Estimates, from a fitted model

# ML-estimated band gap [electron volts]; ML-estimated volume per atom [Å³/atom]; ML-estimated energy of formation [eV/atom]
I3 Rb1 1.69, 45.6, -0.9
Ba3 Cl1 Fe1 Se4 1.34, 29.8, -1.9
hexagonal Al1 In1 S3 (P6_1, no. 169) 2.95, 23.1, -1.1
Bi3 Cu2 Ga1 Ir2 S11 0.84, 20.6, -0.46
Cu1.92O0.78N0.27F0.03 2.15, 12.87, -0.34
As1 Rh1 S1 1.32, 16.09, -0.73
Ga0.8Fe0.2Cl3 3.46, 27.3, -1.3
Zr0.15Hf0.85S2 (Fd-3m) 1.71, 22.7, -1.8
cubic Ba0.61Sr0.39O (Fm-3m, no. 225) 4.56, 19.50, -2.9
Ba3 Cs2 Te4 3.13, 45.6, -1.7
In2 Mn1 O5 Sr1 2.22, 13.20, -2.2
orthorhombic Gd2 Na2 P2 Se9 (Pnma, no. 62) 2.11, 26.1, -1.1
orthorhombic Li0.5Cd0.5Ge1.09In0.91N3 (Cmc2_1, no. 36) 2.28, 13.05, -0.24
RbSb0.9Bi0.1Te2 0.44, 37.6, -0.56
V0.06Ru0.94GeO3 1.65, 11.07, -1.4
C2 Ca2 Mn1 O7 4.97, 11.72, -2.4